Compound, Space group, System, Functional, Result
Sc3CuSnSe7, P63, -, ML-r2SCAN+rVV10, "average LTC at 300 K excluding isotope scattering, from r2SCAN Boltzmann transport calculations 1.42 W m⁻¹ K⁻¹"
Co2CdF6, P-31m, at 300 K, ML-r2SCAN+U, monoisotopic lattice thermal conductivity 5.0 W m⁻¹ K⁻¹
RhSbO4, I4_1md, evaluated at temperature T = 300 K, ML-r²SCAN, monoisotopic lattice thermal conductivity 34 W m⁻¹ K⁻¹
Ca8PH4N3, P4/nmm, evaluated at temperature T = 300 K, ML-r²SCAN, monoisotopic lattice thermal conductivity 4.3 W m⁻¹ K⁻¹
Sr3CoRuO6, C2/c, evaluated at temperature T = 300 K, ML-r2SCAN+U, monoisotopic lattice thermal conductivity 3.06 W m⁻¹ K⁻¹
CaAlS(BS3), Ccc2, -, ML-r²SCAN, "average LTC at 300 K excluding isotope scattering, from r2SCAN Boltzmann transport calculations 1.93 W m⁻¹ K⁻¹"
Ba2Al2Ga2Te5Se2, R-3m, -, ML-r2SCAN+rVV10, "average LTC at 300 K excluding isotope scattering, from r2SCAN Boltzmann transport calculations 1.53 W m⁻¹ K⁻¹"
Cs2SrCdI6, P2_1/c, evaluated at temperature T = 300 K, ML-r2SCAN+rVV10, monoisotopic lattice thermal conductivity 0.272 W m⁻¹ K⁻¹
ordered MgS0.5Se0.5, Pmmn, -, ML-r²SCAN, "average LTC at 300 K excluding isotope scattering, from r2SCAN Boltzmann transport calculations 5.6 W m⁻¹ K⁻¹"
Sr3MgBe5As6, P31m, -, ML-r²SCAN, "average LTC at 300 K excluding isotope scattering, from r2SCAN Boltzmann transport calculations 6.9 W m⁻¹ K⁻¹"
Ba2NiGaO6, P2_1/c, evaluated at temperature T = 300 K, ML-r²SCAN, monoisotopic lattice thermal conductivity 3.17 W m⁻¹ K⁻¹
Ba3Ge6O12N2, P-3, -, ML-r²SCAN, "average LTC at 300 K excluding isotope scattering, from r2SCAN Boltzmann transport calculations 1.69 W m⁻¹ K⁻¹"
LiAgGa2S4, Pc, -, ML-r²SCAN, "average LTC at 300 K excluding isotope scattering, from r2SCAN Boltzmann transport calculations 2.39 W m⁻¹ K⁻¹"
VMnF6, R-3, evaluated at temperature T = 300 K, ML-r2SCAN+U, monoisotopic lattice thermal conductivity 4.5 W m⁻¹ K⁻¹
HfZrO4, P4/nbm, -, ML-r²SCAN, "average LTC at 300 K excluding isotope scattering, from r2SCAN Boltzmann transport calculations 4.3 W m⁻¹ K⁻¹"
BaSnSi2O6, Cmcm, evaluated at temperature T = 300 K, ML-r²SCAN, monoisotopic lattice thermal conductivity 3.4 W m⁻¹ K⁻¹
ZnAlGeN3, Pna21, -, ML-r²SCAN, "average LTC at 300 K excluding isotope scattering, from r2SCAN Boltzmann transport calculations 69 W m⁻¹ K⁻¹"
Ta3NbV4O20, Pm, evaluated at temperature T = 300 K, ML-r²SCAN, monoisotopic lattice thermal conductivity 1.94 W m⁻¹ K⁻¹
β-LiAsSe2, -, temperature: 300, ML-r2SCAN+rVV10, "average LTC at 300 K excluding isotope scattering, from r2SCAN Boltzmann transport calculations 1.47 W m⁻¹ K⁻¹"
LuAgMg2S4, Cmmm, -, ML-r²SCAN, "average LTC at 300 K excluding isotope scattering, from r2SCAN Boltzmann transport calculations 1.86 W m⁻¹ K⁻¹"
Ca18OsO19, R-3, evaluated at temperature T = 300 K, ML-r²SCAN, monoisotopic lattice thermal conductivity 8.2 W m⁻¹ K⁻¹
Ba3Gd6Sn6Mo2O30, P-1, evaluated at temperature T = 300 K, ML-r²SCAN, monoisotopic lattice thermal conductivity 2.31 W m⁻¹ K⁻¹
Fe5O(PO4)3, P2_1/m, evaluated at temperature T = 300 K, ML-r2SCAN+U, monoisotopic lattice thermal conductivity 3.09 W m⁻¹ K⁻¹
Sr2Fe2OSe2F2, I4/mmm, evaluated at temperature T = 300 K, ML-r²SCAN, monoisotopic lattice thermal conductivity 3.19 W m⁻¹ K⁻¹
LaBi12Sc11O36, P1, evaluated at temperature T = 300 K, ML-r²SCAN, monoisotopic lattice thermal conductivity 1.50 W m⁻¹ K⁻¹
Pr2GeO4Te, Pbcm, evaluated at temperature T = 300 K, ML-r²SCAN, monoisotopic lattice thermal conductivity 2.77 W m⁻¹ K⁻¹
TiBrCl, Pmn21, at 300 K, ML-r2SCAN+U, monoisotopic lattice thermal conductivity 4.1 W m⁻¹ K⁻¹
Ag8Ge4OSe4S7, P1, evaluated at temperature T = 300 K, ML-r²SCAN, monoisotopic lattice thermal conductivity 0.292 W m⁻¹ K⁻¹
Ac2Fe4PdRuO13, C2/m, evaluated at temperature T = 300 K, ML-r²SCAN, monoisotopic lattice thermal conductivity 5.8 W m⁻¹ K⁻¹
Gd3PaO7, P-1, evaluated at temperature T = 300 K, ML-r²SCAN, monoisotopic lattice thermal conductivity 3.4 W m⁻¹ K⁻¹
potassium aluminate, R-3m, -, ML-r²SCAN, "average LTC at 300 K excluding isotope scattering, from r2SCAN Boltzmann transport calculations 17.6 W m⁻¹ K⁻¹"
MgSc4Al6O16, Cm, evaluated at temperature T = 300 K, ML-r²SCAN, monoisotopic lattice thermal conductivity 12.7 W m⁻¹ K⁻¹